Learned estimates of DFT results for materials that may not exist:

[ML-DFT-r2SCAN] NdGa3As3Se4 (C2/m): ΔE_f = -0.80 eV atom⁻¹
[ML-r2SCAN+rVV10] amorphous Al59Y18Ga15B8 oxynitride with 32% N (remark: a learned potential made the glass): volumetric mass density = 3.79 g/cm^3
[ML-DFT-r2SCAN] a-SiO₂/a-HfO₂ interface with Cs–Hg oxide interlayer (cation ratio 50:50) (remark: a learned potential made the glass; this method failed a lab check; the HfO2 is largely crystalline): ΔVt = -1.664 V
[ML-HSE06 + SOC] AlP/AlₓGa₁₋ₓAs (x = 0.875) interface (substrate: Zn₀.₅₇₅Cd₀.₄₂₅Se(110)) (remark: this method failed a lab check): VBO (AlP relative to Al₀.₈₇₅Ga₀.₁₂₅As) = -0.39 eV
[ML-r2SCAN+rVV10] Tl₃KAu₆S₅ (P31m): hole effective mass m_h* = 1.19 mₑ
[ML-DFT-HSE06] TiOSe (P3̄m1): estimated bandgap energy = 0.23 eV
[ML-DFT-r2SCAN] Li₂O glass (remark: a learned potential made the glass): low-frequency dielectric constant = 8.3
[ML-DFT-r2SCAN] ZrW₂ on AlN (101̄0): interfacial energy = 2.27 J/m²
[ML-DFT-r2SCAN] ordered Mg₀.₇₅Cd₀.₂₅Te (P4̄3m): ε_∞ = 5.49
[ML-DFT-r2SCAN] Nb₅Hg₂N₃ (R3̄m): estimated bandgap energy = 0.00 eV
[ML-r2SCAN+rVV10] CuZn₆ (R3̄), (101̄1) surface plane: surface energy σ = 1.12 J/m²
[ML-DFT-r2SCAN] Mg₃ZnSiO₆ (P4₂/mnm): conduction-band effective mass = 0.40 mₑ